Estimated by a model fitted to DFT

formula, method, remark, result
orthorhombic Mo2C (101) deposited on tetragonal BaS3 (100), ML-r²SCAN+rVV10, this method failed a lab check: work of separation, separation work 2.5 J/m2
hexagonal NbN (10-10) deposited on cubic LaZn (110), ML-r²SCAN+rVV10, -, separation work 2.7 J/m2
Sc (0001) deposited on SrO (110) (rock salt type), ML-r²SCAN+rVV10, this method failed a lab check: a work of adhesion's change between two substrates, ideal work of separation (W_sep) 2.2 J/m2
Ba(110) on Mo-ended MoB2(0001) (rhombohedral MoB2 structure), ML-r²SCAN+rVV10, "this method has passed no lab check, and failed one on pairs that react", ideal work of separation (W_sep) 2 J/m2
hexagonal Zr (0001) deposited on orthorhombic SrNbO3 (010), ML-r²SCAN+rVV10, -, separation work 2.9 J/m2
tetragonal Ta2Ni (211) deposited on hexagonal MoN (11-20), ML-r²SCAN+rVV10, -, separation work 4.8 J/m2
Ag(001) on Ti-ended Ti3SiC2(0001) (312 MAX structure), ML-r²SCAN+rVV10, "this method has passed no lab check, and failed one on pairs that react", ideal work of separation (W_sep) 3.3 J/m2
hexagonal NbAu2 (11-20) deposited on cubic Mo3Si (110), ML-r²SCAN+rVV10, -, separation work 4.2 J/m2
cubic GeTe (100) deposited on hexagonal InN (11-20), ML-r²SCAN+rVV10, -, separation work 1.8 J/m2
Cu3Au (111) deposited on ZnWO4 (010) (wolframite type), ML-r²SCAN+rVV10, this method failed a lab check: a work of adhesion's change between two substrates, ideal work of separation (W_sep) 0.8 J/m2
hexagonal MgB2 (10-11) deposited on cubic Laves phase HfMo2 (110), ML-r²SCAN+rVV10, -, separation work 4 J/m2
cubic Laves phase HfMo2 (100) deposited on cubic TiN (100), ML-r²SCAN+rVV10, -, separation work 2.7 J/m2